Estimated by a model fitted to DFT

We ran ML-estimated r2SCAN+rVV10 on hexagonal Ti3AlC2(0001) on a cubic SrTiO3(110) substrate (remark: this method failed a lab check: work of separation) and found that its work of separation is 2.79 J/m².